These calculated values have been blurred a little, so none is exact

| compound | symmetry | case | method | remark | result |
|---|---|---|---|---|---|
| 4H-SiC | - | Ga_Si-P_C pair | approximate HSE06 | - | binding energy (positive if they attract) (Ga_Si(-1) + P_C(+1) → Ga_Si–P_C(0)) 0.74 eV |
| monoclinic HfO2 | - | complex of a hydrogen atom at an interstitial site and a hydrogen interstitial | approximate HSE06 | - | binding energy (positive if they attract) (Fermi level at the host's own trapped hole's level) -0.17 eV |
| quartz (SiO2) | P3221 | N occupying one O site next to As substituting for Si | approximate HSE06 | the host may rearrange around As_Si–N_O(-2) | energy lowering upon pairing, As_Si(-1) + N_O(-1) → As_Si–N_O(-2) -0.56 eV |